Machine-learning estimates, not calculations

When the Na–Zr complex (NaHf–ZrHf) in m-hafnium(IV) oxide is calculated with estimated HSE, the E$_b$ (positive means attraction) for Na$_\text{Hf}$′ + Zr$_\text{Hf}^{×}$ → (Na$_\text{Hf}$–Zr$_\text{Hf}$)′ is 0.03 eV.

We ran ML-predicted HSE on the Ti–Ni complex (Ti$_\text{Si}$–Ni$_\text{i}$) in diamond cubic elemental silicon in Fd$\bar{3}$m, #227 and found that its E$_b$ (positive means attraction) for Ti$_\text{Si}^{×}$ + Ni$_\text{i}^{×}$ + h⁺ → (Ti$_\text{Si}$–Ni$_\text{i}$)$^{•}$ is 0.33 eV.

When Na on Si's site next to Zr on Si's site in α-quartz SiO2 in P3221 is calculated with estimated HSE, the E$_b$ (positive means attraction) for Na$_\text{Si}$′′ + Zr$_\text{Si}^{×}$ → (Na$_\text{Si}$–Zr$_\text{Si}$)′′ is 0.59 eV.

We ran ML-predicted HSE on the Te–Te complex (TeP–TeP) in zinc blende gallium monophosphide in F$\bar{4}$3m, #216 and found that its E$_b$ (positive means attraction) for E$_F$ at the CBM is -0.41 eV.

We ran ML-predicted HSE on the Hf–Sr complex (HfSn–SrSn) in α-tin(II) oxide in P4/nmm, #129 and found that its E$_b$ (positive means attraction) for Hf$_\text{Sn}^{×}$ + Sr$_\text{Sn}^{×}$ → (Hf$_\text{Sn}$–Sr$_\text{Sn}$)$^{×}$ is 0 eV.

We ran estimated HSE on Mn on Al's site next to Sc on Al's site in wurtzite AlN in P63mc and found that its E$_b$ (positive means attraction) for Mn$_\text{Al}^{••}$ + Sc$_\text{Al}^{×}$ → (Mn$_\text{Al}$–Sc$_\text{Al}$)$^{••}$ is 0.04 eV.

When the Te–Te complex (TeO–TeO) in m-zirconium(IV) oxide is calculated with surrogate HSE, the E$_b$ (positive means attraction) for Te$_\text{O}^{×}$ + Te$_\text{O}^{••}$ → (Te$_\text{O}$–Te$_\text{O}$)$^{••}$ is 1.56 eV.

When the Cr–Na complex (Cr$_\text{i}$–Na$_\text{i}$) in sphalerite-type cadmium(II) telluride is calculated with estimated HSE, the E$_b$ (positive means attraction) for Cr$_\text{i}^{×}$ + Na$_\text{i}^{•}$ → (Cr$_\text{i}$–Na$_\text{i}$)$^{•}$ is 0.2 eV.

When the Si–Na complex (Si$_\text{C}$–Na$_\text{i}$) in 4H-carborundum in P6$_3$mc, #186 is calculated with ML-estimated HSE, the E$_b$ (positive means attraction) for neutral pair from neutral constituents is 0.27 eV.

We ran surrogate HSE on the Be–C complex (BeIn–CIn) in cubic diindium trioxide and found that its E$_b$ (positive means attraction) for Be$_\text{In}^{•}$ + C$_\text{In}^{••}$ → (Be$_\text{In}$–C$_\text{In}$)$^{•••}$ is 0.83 eV.

We ran ML-HSE on the Be–Nb complex (BeGa–NbGa) in α-gallium mononitride and found that its E$_b$ (positive means attraction) for neutral pair from neutral constituents is 2.94 eV.

We ran ML-HSE on the Ge–vacancy complex (GeMg–VMg) in magnesium monoxide in Fm$\bar{3}$m, #225 and found that its E$_b$ (positive means attraction) for Ge$_\text{Mg}^{••}$ + v$_\text{Mg}$′′ → (Ge$_\text{Mg}$–v$_\text{Mg}$)$^{×}$ is 2 eV.

When Cd on Si's site next to Ga on Si's site in Si2N2O in Cmc21 is calculated with ML-estimated HSE, the E$_b$ (positive means attraction) for Cd$_\text{Si}^{•}$ + Ga$_\text{Si}^{×}$ → (Cd$_\text{Si}$–Ga$_\text{Si}$)$^{•}$ is 0.54 eV.

When Zr on Ge's site next to interstitial Cu in α-quartz GeO2 in P3121 is calculated with ML-HSE, the E$_b$ (positive means attraction) for Zr$_\text{Ge}^{×}$ + Cu$_\text{i}^{•}$ → (Zr$_\text{Ge}$–Cu$_\text{i}$)$^{•}$ is 0.29 eV.

When the Cu–Zn complex (CuW–ZnW) in 2H-tungsten(IV) sulfide in P6$_3$/mmc, #194 is calculated with ML-estimated HSE, the E$_b$ (positive means attraction) for E$_F$ at the VBM is 0.84 eV.

When Ga on Be's site next to a vacancy of Be in wurtzite BeO in P63mc is calculated with estimated HSE, the E$_b$ (positive means attraction) for Ga$_\text{Be}^{•}$ + v$_\text{Be}^{•}$ → (Ga$_\text{Be}$–v$_\text{Be}$)$^{••}$ is -0.3 eV.

We ran surrogate HSE on the C–K complex (C$_\text{As}$–K$_\text{i}$) in cubic gallium monoarsenide and found that its E$_b$ (positive means attraction) for neutral pair from neutral constituents is 1.66 eV.

We ran ML-predicted HSE on the Cd–Mn complex (Cd$_\text{Sn}$–Mn$_\text{i}$) in cassiterite (tin(IV) oxide) and found that its E$_b$ (positive means attraction) for E$_F$ at the CBM is 1.67 eV.

When the Fe–N complex (Fe$_\text{Hf}$–N$_\text{i}$) in hafnium zirconate in Pc, #7 (ordered alloy phase) is calculated with ML-estimated HSE, the E$_b$ (positive means attraction) for Fe$_\text{Hf}$′′′′ + N$_\text{i}$′ → (Fe$_\text{Hf}$–N$_\text{i}$)′′′′′ is -0.11 eV.

When the B–Na complex (B$_\text{Al}$–Na$_\text{i}$) in α-aluminum(III) oxide in R$\bar{3}$c, #167 is calculated with surrogate HSE, the E$_b$ (positive means attraction) for neutral pair from neutral constituents is 1.94 eV.

We ran surrogate HSE on the Li–Mg complex (LiB–MgB) in cubic boron nitride and found that its E$_b$ (positive means attraction) for Li$_\text{B}^{•}$ + Mg$_\text{B}^{×}$ → (Li$_\text{B}$–Mg$_\text{B}$)$^{•}$ is 1.67 eV.

We ran ML-estimated HSE on the vacancy–F complex (v$_\text{Ga}$–F$_\text{i}$) in beta-gallium sesquioxide in C2/m, #12 and found that its E$_b$ (positive means attraction) for v$_\text{Ga}$′′′ + F$_\text{i}$′ → (v$_\text{Ga}$–F$_\text{i}$)′′′′ is -0.46 eV.

When the Mg–Sc complex (MgLa–ScLa) in rhombohedral lanthanum aluminium oxide in R$\bar{3}$c, #167 is calculated with ML-estimated HSE, the E$_b$ (positive means attraction) for Mg$_\text{La}$′ + Sc$_\text{La}^{×}$ → (Mg$_\text{La}$–Sc$_\text{La}$)′ is 0.09 eV.

We ran ML-HSE on the Lu–Sc complex (LuGa–ScGa) in CuAu-I ordered As$_2$GaIn (ordered alloy phase) and found that its E$_b$ (positive means attraction) for E$_F$ at the VBM is -0.02 eV.

We ran surrogate HSE on N on P's site next to Sn on In's site in zinc-blende InP in F-43m and found that its E$_b$ (positive means attraction) for E$_F$ at the CBM is 0.02 eV.

When a complex of a Cu interstitial and a vanadium interstitial in 2H-tungsten(IV) selenide in P6$_3$/mmc, #194 is calculated with ML-predicted HSE, the E$_b$ (positive means attraction) for neutral pair from neutral constituents is 0.64 eV.

When the vacancy–N complex (v$_\text{O}$–N$_\text{i}$) in ceria (ceric oxide) is calculated with estimated HSE, the E$_b$ (positive means attraction) for neutral pair from neutral constituents is 2.07 eV.

We ran ML-HSE on the Ag–Ge complex (AgGa–GeGa) in indium gallium zinc oxide in P2/m, #10 (ordered alloy phase) and found that its E$_b$ (positive means attraction) for E$_F$ at the VBM is -0.17 eV.

When the B–Sr complex (BZr–SrZr) in zirconium(IV) silicate in I4$_1$/amd, #141 is calculated with surrogate HSE, the E$_b$ (positive means attraction) for B$_\text{Zr}$′ + Sr$_\text{Zr}$′′ → (B$_\text{Zr}$–Sr$_\text{Zr}$)′′′ is 0.15 eV.

When In on La's site next to Zn on La's site in hexagonal La2O3 in P-3m1 is calculated with surrogate HSE, the E$_b$ (positive means attraction) for In$_\text{La}$′′ + Zn$_\text{La}$′′′ → (In$_\text{La}$–Zn$_\text{La}$)′′′′′ is -0.32 eV.

When the Ga–Ga complex (GaO–GaZn) in wurtzite zinc monoxide in P6$_3$mc, #186 is calculated with ML-estimated HSE, the E$_b$ (positive means attraction) for neutral pair from neutral constituents is 2.52 eV.

When a vacancy of Si next to interstitial Li in beta-Si3N4 in P63/m is calculated with ML-predicted HSE, the E$_b$ (positive means attraction) for v$_\text{Si}$′′ + Li$_\text{i}^{•}$ → (v$_\text{Si}$–Li$_\text{i}$)′ is 3.12 eV.